crystal	space group	method	remark	result
fcc Ag(110)/monoclinic Cu2GeS3(010)	-	ML-r2SCAN+rVV10 with HSE06 band edges	this method failed a lab check	n-type Schottky barrier height 0.55 eV
SrMg2TeO6	R-3	ML-r²SCAN	-	optical dielectric constant 3.03
a-P28Te12Se60	-	ML-r2SCAN+rVV10	a learned potential made the glass	Young's modulus of elasticity 15.0 GPa
cubic CeO2(111) on a cubic ZnS(110) substrate	-	ML-r2SCAN+rVV10 with HSE06 band edges	-	VBM of CeO2 relative to ZnS -1.72 eV